Machine-learning estimates, not calculations

Crystal; Space group; System; Functional; Remark; Result
4H-SiC; P6_3mc; defect pair of carbon-site fluorine and silicon-site chlorine; surrogate DFT-HSE06; shallow levels aren't counted; (-/2-) double acceptor level above the valence band 3.1 eV
monoclinic HfO2; P2_1/c; defect pair of hafnium-site zirconium and hafnium-site beryllium; surrogate DFT-HSE06; -; pair binding energy (energy released on pairing) for Be_Hf⁺ + Zr_Hf⁰ -> (Be_Hf-Zr_Hf)⁺ 0.14 eV